Sb2IrSn3 [#166], (10-11)-oriented surface / ML-DFT-PBEsol / work function: 4.4 eV